{"compound": "PdMo₂Si₂", "space_group": "C2/m", "method": "ML-r2SCAN", "ratio of bulk modulus to shear modulus": 2.38}
{"compound": "Sr2In6BP", "space_group": "R-3m", "method": "ML-r2SCAN", "ratio of bulk modulus to shear modulus": 1.87}
{"compound": "Ir₅CoTi₄", "space_group": "P4/mmm", "method": "ML-r2SCAN", "ratio of bulk modulus to shear modulus": 2.49}
{"compound": "Hf₂Ca₄O₉", "space_group": "P2₁/c", "method": "ML-r2SCAN", "ratio of bulk modulus to shear modulus": 1.91}
{"compound": "NiAl2Zn5", "space_group": "I4/mmm", "method": "ML-r2SCAN", "ratio of bulk modulus to shear modulus": 3.16}
{"compound": "AlOF", "space_group": "Cc", "method": "ML-r²SCAN+rVV10", "ratio of bulk modulus to shear modulus": 1.67}
{"compound": "In₆V₆Mg₁₂CaBa", "space_group": "Immm", "method": "ML-r2SCAN", "ratio of bulk modulus to shear modulus": 1.48}
{"compound": "Sr₄As₂Te", "space_group": "Fd-3m", "method": "ML-r²SCAN+rVV10", "ratio of bulk modulus to shear modulus": 4.98}
{"compound": "MgH₂SnGa", "space_group": "P3m1", "method": "ML-r2SCAN", "ratio of bulk modulus to shear modulus": 1.83}
{"compound": "Hg₅Se₇", "space_group": "C2/m", "method": "ML-r²SCAN+rVV10", "ratio of bulk modulus to shear modulus": 2.46}
{"compound": "Cr₁₁MnTe₁₂Se₂", "space_group": "P-3m1", "method": "ML-r2SCAN", "ratio of bulk modulus to shear modulus": 1.88}
{"compound": "Pt₇YGe₂", "space_group": "I4/mmm", "method": "ML-r2SCAN", "ratio of bulk modulus to shear modulus": 3.34}
{"compound": "Pd₂₅Al₃₅Ti₂Y₃", "space_group": "Imm2", "method": "ML-r2SCAN", "ratio of bulk modulus to shear modulus": 2.13}
{"compound": "Y4AuMn3", "space_group": "P4/mmm", "method": "ML-r2SCAN", "ratio of bulk modulus to shear modulus": 1.80}
{"compound": "Rh₃Pt₄IrMg₁₆Sr₈", "space_group": "Amm2", "method": "ML-r2SCAN", "ratio of bulk modulus to shear modulus": 2.00}
{"compound": "ZnLi₂SiTe₄", "space_group": "Pc", "method": "ML-r²SCAN+rVV10", "ratio of bulk modulus to shear modulus": 2.24}